Estimated by a model fitted to DFT

monoclinic HfO2 in P21/c, Se_O-C_i pair by ML-predicted HSE06 (remark: shallow levels aren't counted) -> +8/+6 ionization level above the VBM 0.5 eV
wurtzite AlN, Li on Al's site next to interstitial Cl by ML-estimated HSE06 (remark: shallow levels aren't counted) -> transition level above valence band (-1/-2) 4.56 eV